# Machine-learning estimates for materials that may not exist

With ML-PBEsol+U, we obtain for CuAgPO4 (P-1, No. 2) a static dielectric constant of 9.9.
Calculations on LuYGaSbO7 (Imma) with ML-r2SCAN meta-GGA yield a static dielectric constant of 21.4.
Calculations on Ca2SrTe3O9 (P21/m, No. 11) with ML-r2SCAN meta-GGA yield a static dielectric constant of 9.9.
Calculations on Fe4La2O9 (Pbam, No. 55) with ML-r2SCAN+U and PBEsol+U yield a static dielectric constant of 21.5.
With ML-r2SCAN and r2SCAN+rVV10, we obtain for copper chromium disulfide (P3m1, No. 156) a static dielectric constant of 16.6.
With ML-r2SCANh, we obtain for Na2Yb2PmScO7 (R-3m) a static dielectric constant of 15.5.
Calculations on SnZr2Se5 (Cm, No. 8) with ML-r2SCAN meta-GGA yield a static dielectric constant of 38.9.
Calculations on chalcocyanite (cupric sulfate) with ML-r2SCAN and HSE06 yield a static dielectric constant of 7.7.
With ML-r2SCAN+U and HSE06, we obtain for NiSrCs2F6 (C2/c, No. 15) a static dielectric constant of 7.4.
Calculations on dithulium trisulfide (Pmma, No. 51) with ML-r2SCAN and r2SCAN+rVV10 yield a static dielectric constant of 16.4.
Calculations on InNiBaO4 (Pmmn, No. 59) with ML-r2SCAN+U and HSE06 yield a static dielectric constant of 15.1.
Calculations on Sr2PtHfO6 (Fm-3m) with ML-r2SCAN meta-GGA yield a static dielectric constant of 19.5.
With ML-r2SCAN meta-GGA, we obtain for Sr5Zn2B4O12F2 (C2/c, No. 15) a static dielectric constant of 10.1.
With ML-r2SCAN and r2SCAN+rVV10, we obtain for InLaBa3O6 (I4/mmm, No. 139) a static dielectric constant of 26.6.
With ML-r2SCAN meta-GGA, we obtain for BeTlAsO4 (Pna21, No. 33) a static dielectric constant of 14.1.
With ML-r2SCAN meta-GGA, we obtain for GaHf14La14O50 (P1, No. 1) a static dielectric constant of 29.2.
With ML-r2SCAN+U and HSE06, we obtain for MnCdBi2O6 (C2/c, No. 15) a static dielectric constant of 38.7.
With ML-r2SCAN meta-GGA, we obtain for sodium tetrathioarsenate (I-43m, No. 217) a static dielectric constant of 11.7.
Calculations on Ba2SnO4 (I4/mmm) with ML-r2SCANh yield a static dielectric constant of 16.9.
With ML-r2SCAN meta-GGA, we obtain for Pt3Ru3Sn6Co2Nb4 (C2/c, No. 15) a static dielectric constant of 36.6.
Calculations on VLu2PO8 (I41/amd, No. 141) with ML-HSE06 hybrid DFT yield a static dielectric constant of 10.7.
With ML-r2SCAN meta-GGA, we obtain for TiGa2O5 (Cmcm, No. 63) a static dielectric constant of 24.7.
Calculations on Mg16SeS7O40 (P-1, No. 2) with ML-r2SCANh yield a static dielectric constant of 7.5.
Calculations on Rb3Ge2TeP4 (Cc) with ML-r2SCAN meta-GGA yield a static dielectric constant of 8.8.
Calculations on Sc2Gd2CdO7 (P42/mnm, No. 136) with ML-r2SCAN and HSE06 yield a static dielectric constant of 20.9.
With ML-r2SCAN meta-GGA, we obtain for HfSi2S6 (P42/mnm, No. 136) a static dielectric constant of 10.7.
Calculations on AgGd2KS4 (Cmcm, No. 63) with ML-r2SCAN and PBEsol yield a static dielectric constant of 15.8.
With ML-r2SCAN and r2SCAN+rVV10, we obtain for SbAsTe2S (P3m1, No. 156) a static dielectric constant of 164.
Calculations on silver(I) dicyanamide (Pnma, No. 62) with ML-r2SCAN and r2SCAN+rVV10 yield a static dielectric constant of 6.31.
With ML-r2SCAN, with HSE06's ε∞, we obtain for GdAl3(BO3)4 (C2) a static dielectric constant of 10.1.
With ML-r2SCAN meta-GGA, we obtain for Al6O19P4 (C2, No. 5) a static dielectric constant of 4.70.
Calculations on LuInF6 (P4/mmm) with ML-r2SCAN meta-GGA yield a static dielectric constant of 5.89.